{"compound": "TiB on an AlGaN2(0001) substrate", "method": "ML-r2SCAN with HSE06 band edges", "remark": "this method failed a lab check", "n-type Schottky barrier [eV]": 1.14}
{"compound": "V4As3 on a Ge(001) substrate", "method": "ML-r2SCAN with HSE06 band edges", "remark": "this method failed a lab check", "n-type Schottky barrier [eV]": 0.67}
{"compound": "ZrNi on a GaN(10-10) substrate", "method": "ML-r2SCAN with HSE06 band edges", "remark": "this method failed a lab check", "n-type Schottky barrier [eV]": 0.74}
{"compound": "AuSn on an InP(001) substrate", "method": "ML-r2SCAN with HSE06 band edges", "remark": "this method failed a lab check", "n-type Schottky barrier [eV]": 0.42}
{"compound": "W2B on a ZnO(000-1) substrate", "method": "ML-r2SCAN with HSE06 band edges", "remark": "this method failed a lab check", "n-type Schottky barrier [eV]": -0.04}
{"compound": "Ta2AlC on a CdS(000-1) substrate", "method": "ML-r2SCAN with HSE06 band edges", "remark": "this method failed a lab check", "n-type Schottky barrier [eV]": 0.26}
{"compound": "ScRe2 on a 6H-SiC(0001) substrate", "method": "ML-r2SCAN with HSE06 band edges", "remark": "this method failed a lab check", "n-type Schottky barrier [eV]": 0.68}
{"compound": "Pd2Ga on a GaAs(110) substrate", "method": "ML-r2SCAN with HSE06 band edges", "remark": "this method failed a lab check", "n-type Schottky barrier [eV]": 0.71}
{"compound": "V2C on a CdS(0001) substrate", "method": "ML-r2SCAN with HSE06 band edges", "remark": "this method failed a lab check", "n-type Schottky barrier [eV]": -0.19}
{"compound": "Ni2In3 on a GaSb(110) substrate", "method": "ML-r2SCAN with HSE06 band edges", "remark": "this method failed a lab check", "n-type Schottky barrier [eV]": 0.40}
{"compound": "CrP2 on a β-Ga2O3(100) substrate", "method": "ML-r2SCAN with HSE06 band edges", "remark": "this method failed a lab check", "n-type Schottky barrier [eV]": 1.06}
{"compound": "RuSb on an AlN(0001) substrate", "method": "ML-r2SCAN with HSE06 band edges", "remark": "this method failed a lab check", "n-type Schottky barrier [eV]": 1.90}
{"compound": "OsO2 on a 4H-SiC(0001) substrate", "method": "ML-r2SCAN with HSE06 band edges", "remark": "this method failed a lab check", "n-type Schottky barrier [eV]": 1.75}
{"compound": "Ti2AlN on an α-Ga2O3(0001) substrate", "method": "ML-r2SCAN with HSE06 band edges", "remark": "this method failed a lab check", "n-type Schottky barrier [eV]": -0.22}
{"compound": "ScB12 on a 6H-SiC(000-1) substrate", "method": "ML-r2SCAN with HSE06 band edges", "remark": "this method failed a lab check", "n-type Schottky barrier [eV]": 1.68}
{"compound": "IrSn on an AlN(0001) substrate", "method": "ML-r2SCAN with HSE06 band edges", "remark": "this method failed a lab check", "n-type Schottky barrier [eV]": 2.88}